Task: estimate the ML-r2SCAN result for Gd2W2O9 (Pbcn) (remark: without LO-TO splitting).
Answer: top zone-centre optical mode 922 cm⁻¹

Task: estimate the ML-r2SCAN result for ZnCoF6 (Fm-3m, cubic) (remark: without LO-TO splitting).
Answer: top zone-centre optical mode 651 cm⁻¹

Q: What does ML-r2SCAN+rVV10 give for PtV5F24 (P-1, triclinic) (remark: without LO-TO splitting)?
A: The top zone-centre optical mode is 785 cm⁻¹.

Q: What does ML-r2SCAN give for SrCdSb4O12 (P2_1/c, monoclinic) (remark: without LO-TO splitting)?
A: The top zone-centre optical mode is 803 cm⁻¹.

Q: What does ML-r2SCAN+U+rVV10 give for K2PtCl6-type Rb2RuCl6 (remark: without LO-TO splitting)?
A: The top zone-centre optical mode is 340 cm⁻¹.

Q: What does ML-r2SCAN give for LaPtAl (Cmce, orthorhombic) (remark: without LO-TO splitting)?
A: The top zone-centre optical mode is 321 cm⁻¹.

Task: estimate the ML-r2SCAN result for CaY2PdO6 (P2_1/c, monoclinic) (remark: without LO-TO splitting).
Answer: top zone-centre optical mode 633 cm⁻¹

Q: What does ML-r2SCAN give for Zn3Mn9O16 (P-4m2, tetragonal) (remark: without LO-TO splitting)?
A: The top zone-centre optical mode is 654 cm⁻¹.

Task: estimate the ML-r2SCAN result for I2O5 (P21/c) (remark: without LO-TO splitting).
Answer: top zone-centre optical mode 844 cm⁻¹

Task: estimate the ML-r2SCAN result for KBaGeNbO6 (R3m, rhombohedral) (remark: without LO-TO splitting).
Answer: top zone-centre optical mode 810 cm⁻¹

Task: estimate the ML-r2SCAN+rVV10 result for Sc2TeSe2 (Immm) (remark: without LO-TO splitting).
Answer: top zone-centre optical mode 268 cm⁻¹

Task: estimate the ML-r2SCAN result for LiYV4O12 (R3c, rhombohedral) (remark: without LO-TO splitting).
Answer: top zone-centre optical mode 1029 cm⁻¹

Q: What does ML-r2SCANh give for In32Ga3As5N32 (Cm) (remark: without LO-TO splitting)?
A: The top zone-centre optical mode is 711 cm⁻¹.

Q: What does ML-r2SCAN give for MgZnMn4S8 (F-43m, cubic) (remark: without LO-TO splitting)?
A: The top zone-centre optical mode is 367 cm⁻¹.

Q: What does ML-r2SCAN+U+rVV10 give for Cs2MnF6 (Fm-3m) (remark: without LO-TO splitting)?
A: The top zone-centre optical mode is 633 cm⁻¹.

Q: What does ML-r2SCAN+U give for CrGeO(BO3) (Pnma, orthorhombic) (remark: without LO-TO splitting)?
A: The top zone-centre optical mode is 1389 cm⁻¹.

Q: What does ML-HSE06 give for SrLaNb2O3N3 (P1, triclinic) (remark: without LO-TO splitting)?
A: The top zone-centre optical mode is 951 cm⁻¹.

Q: What does ML-r2SCAN+rVV10 give for K6I3Br2Cl (C2/m, monoclinic) (remark: without LO-TO splitting)?
A: The top zone-centre optical mode is 156 cm⁻¹.

Q: What does ML-PBEsol+U give for NaZn3InF9 (P1, triclinic) (remark: without LO-TO splitting)?
A: The top zone-centre optical mode is 481 cm⁻¹.

Q: What does ML-r2SCAN give for Co2V2O7 (P21/c) (remark: without LO-TO splitting)?
A: The top zone-centre optical mode is 963 cm⁻¹.

Q: What does ML-r2SCAN give for YPS (Pnma, orthorhombic) (remark: without LO-TO splitting)?
A: The top zone-centre optical mode is 411 cm⁻¹.

Task: estimate the ML-r2SCAN result for Na3Ca2TaO6 (Fddd) (remark: without LO-TO splitting).
Answer: top zone-centre optical mode 667 cm⁻¹

Task: estimate the ML-r2SCAN+rVV10 result for Pa2Se3 (Pnma, orthorhombic) (remark: without LO-TO splitting).
Answer: top zone-centre optical mode 204 cm⁻¹

Q: What does ML-r2SCAN give for BaZn2O3 (Immm, orthorhombic) (remark: without LO-TO splitting)?
A: The top zone-centre optical mode is 541 cm⁻¹.